Surrogate-model predictions

Q: What does ML-estimated HSE06 give for the Fe_i defect and interstitial Mn on neighbouring sites in diamond cubic Si (Fd-3m)?
A: The binding energy for Fe_i(0) + Mn_i(+1) → Fe_i–Mn_i(+1) is 0.63 eV.

Q: What does ML-estimated HSE06 give for an empty Mo lattice site immediately neighbouring substitutional Be on the Mo site in bulk 2H-MoS2?
A: The energy lowering upon pairing, Be_Mo(-2) + v_Mo(-1) → Be_Mo–v_Mo(-3) is 0.59 eV.

Q: What does surrogate HSE06 give for the Be interstitial immediately neighbouring one S atom in place of a host O atom in β-Ga2O3?
A: The defect-pair binding energy for S_O(+4) + Be_i(+2) → S_O–Be_i(+6) is -1.84 eV.

Q: What does ML-estimated HSE06 give for a nearest-neighbor pair of an extra, interstitial O atom and Ga on the Ge site in germanium?
A: The pair binding energy at total charge -1 is 0.12 eV.

Q: What does surrogate HSE06 give for the N-on-Si substitution next to substitutional As on the Si site in SiGe, ordered as zinc blende (the real alloy is random)?
A: The complex binding energy, As_Si(+1) + N_Si(0) → As_Si–N_Si(+1) is 0.16 eV.

Q: What does surrogate HSE06 give for As on Si's site next to interstitial N in low quartz (SiO2)?
A: The E_B (neutral) is 3.07 eV.

Task: estimate the ML-predicted HSE06 result for substitutional La on the Si sublattice beside Al in place of one Si atom in sinoite (Si2N2O).
Answer: binding energy (positive if they attract) (Fermi level at the conduction band's bottom) -0.71 eV

Q: What does ML-estimated HSE06 give for the nearest-neighbour configuration of the Au_Si substitutional defect and Be at a site normally held by Si in zinc-blende SiC?
A: The binding energy associated with Au_Si(-1) + Be_Si(-1) → Au_Si–Be_Si(-2) is 0.14 eV.

Q: What does ML-predicted HSE06 give for a single As atom replacing La directly beside one As atom in place of a host La atom in hexagonal La2O3 (P-3m1)?
A: The energy gain upon As_La(0) + As_La(+2) → As_La–As_La(+2) is 0.76 eV.

Q: What does ML-estimated HSE06 give for O at a site normally held by Se directly beside Ta on the W sublattice in bulk 2H-WSe2?
A: The binding energy in the neutral charge state is 0.34 eV.

Task: estimate the estimated HSE06 result for In on Hf's site next to interstitial O in monoclinic HfO2.
Answer: E_B (neutral) 0.9 eV

Q: What does ML-estimated HSE06 give for a nearest-neighbor pair of a Co interstitial and Te on the N site in 2H-AlN?
A: The pair binding energy for a Fermi level at the valence band's top is -1.63 eV.

Task: estimate the ML-estimated HSE06 result for the first-neighbour pair formed by the Ge_In substitutional defect and W on the In sublattice in InGaZnO4 (P2/m) (an ordered alloy).
Answer: binding energy of the pair in charge state +3 -0.51 eV

Q: What does ML-estimated HSE06 give for the Ga_Ca-Re_Ca pair in fluorite CaF2?
A: The charge-conserving binding energy for Ga_Ca(0) + Re_Ca(0) → Ga_Ca–Re_Ca(0) is 1.3 eV.

Task: estimate the ML-estimated HSE06 result for a missing P atom beside O at a P site in zinc-blende InP (F-43m).
Answer: charge-conserving binding energy for O_P(+1) + v_P(+1) → O_P–v_P(+2) 0.16 eV

Q: What does estimated HSE06 give for a nearest-neighbor pair of a Cl interstitial and a Na_Zr substitution in monoclinic ZrO2 (P21/c)?
A: The neutral-state association energy is 3.7 eV.